Neural-network predictions for known or invented materials (not calculations):

ordered Cd0.8Zn0.2S (P6_3mc) | ML-r²SCAN+rVV10 (remark: without LO-TO splitting) | highest optical phonon frequency at Γ: 325 cm-1
TbPO4 (I4_1/amd) | ML-r²SCAN (remark: without LO-TO splitting) | highest optical phonon frequency at Γ: 1065 cm-1
Cr2Ra3Se6 (R-3c) | ML-r²SCAN+rVV10 (remark: without LO-TO splitting) | highest optical phonon frequency at Γ: 247 cm-1
Fr2Al2Sb2O7 (P-3m1) | ML-r²SCANh (remark: without LO-TO splitting) | highest optical phonon frequency at Γ: 985 cm-1
swedenborgite Be4NaSbO7 | ML-r²SCAN+U (remark: without LO-TO splitting) | highest optical phonon frequency at Γ: 988 cm-1
MgGeSiS4 (P2_1/m) | ML-r²SCAN+rVV10 (remark: without LO-TO splitting) | highest optical phonon frequency at Γ: 556 cm-1
BiBaK (P-62m) | ML-r²SCAN+rVV10 (remark: without LO-TO splitting) | highest optical phonon frequency at Γ: 121 cm-1
SrSnMo3O12 (P-1) | ML-r²SCAN (remark: without LO-TO splitting) | highest optical phonon frequency at Γ: 985 cm-1